Predictions of a model fitted to DFT for materials that may not exist (not calculations).

When the RuAl(110)/1L-WSSe (S side down) junction is calculated with ML-r²SCAN+rVV10 with HSE06 band edges (remark: this method failed a lab check), the Schottky barrier Φn is 0.70 eV.
We ran ML-r²SCAN+rVV10 with HSE06 band edges on the Ti3C2Cl2/1L-BiOI junction (remark: this method failed a lab check) and found that its Schottky barrier Φn is -0.11 eV.
We ran ML-r²SCAN+rVV10 with HSE06 band edges on the PtTe/1L-SnSe junction (remark: this method failed a lab check) and found that its Schottky barrier Φn is 1.23 eV.
We ran ML-r²SCAN+rVV10 with HSE06 band edges on the TiC(100)/1L-BiOBr junction (remark: this method failed a lab check) and found that its Schottky barrier Φn is -0.20 eV.